Rough figures, taken from calculations and perturbed at random

At the approximate HSE06 hybrid DFT level, a defect pair of a Zr-on-Hf substitution and a Mg-on-Hf substitution in monoclinic HfO₂ (space group P2₁/c, No. 14) shows a transition level above valence band (0/-2) of 1.55 eV.